According to ML-HSE06, HfCr3WO12 (Cc) has a predicted electronic band gap of 2.18 eV.
At the ML-HSE06 level, ZnAl3ZrN5 (P6_3mc) shows a predicted electronic band gap of 2.92 eV.
At the ML-DD-r2SCANH level, palmierite-type barium orthophosphate shows a predicted electronic band gap of 8.95 eV.
At the ML-HSE06+D3 level, CoGeF7 (P-1) shows a predicted electronic band gap of 4.06 eV.
According to ML-HSE06, YAgTeS (P2_1) has a predicted electronic band gap of 1.58 eV.
At the ML-HSE06 level, Rb4CrRhCl3O18 (P312) shows a predicted electronic band gap of 2.17 eV.
At the ML-HSE06+D3 level, Ba2LiCuTe2 (P-4m2) shows a predicted electronic band gap of 1.58 eV.
At the ML-HSE06 level, CsAlWO4BrCl (P-1) shows a predicted electronic band gap of 4.77 eV.
At the ML-HSE06 level, Sb4Au4W7TeO32 (P1) shows a predicted electronic band gap of 2.39 eV.
At the ML-HSE06 level, SrCoWO6 (R3) shows a predicted electronic band gap of 2.95 eV.
At the ML-HSE06 level, La2Cu2In (Cmmm) shows a predicted electronic band gap of 0.00 eV.
According to ML-HSE06, CaAu2Sb2 (P2_1/m) has a predicted electronic band gap of 0.00 eV.
According to ML-HSE06+D3, Bi2In4F9 (P2_1/m) has a predicted electronic band gap of 0.00 eV.
According to ML-HSE06, K2Rb4In3Bi3Br18 (P1) has a predicted electronic band gap of 2.16 eV.
At the ML-HSE06 level, Cr3O2N (P-4m2) shows a predicted electronic band gap of 0.31 eV.
At the ML-HSE06 level, CsK2Cu3P2 (R-3m) shows a predicted electronic band gap of 1.89 eV.